Machine-learning estimates, not calculations

When the Cu interstitial with the W-on-Hf substitution as its nearest neighbour in monoclinic HfO2 (P21/c) is calculated with estimated HSE06, the energy lowering upon pairing, W_Hf(+1) + Cu_i(+1) → W_Hf–Cu_i(+2) is 0.16 eV.